divanadium pentoxide (space group C2/m), (401̄) face, from the bulk band edges / ML-r2SCAN meta-GGA / ionization energy: 8.78 eV
Mg₂AlIn₃Ge₂P₈ (space group I4̄2d), (001) face, from the bulk band edges / ML-HSE06 hybrid DFT / ionization energy: 5.54 eV
KInCl4 (space group P21/c), (001) surface, from the bulk band edges / ML-HSE06 hybrid DFT / ionization energy: 8.48 eV
KMg₂CuS₄ (space group Cmc2₁), (100) face, from the bulk band edges / ML-r2SCAN meta-GGA / ionization energy: 4.98 eV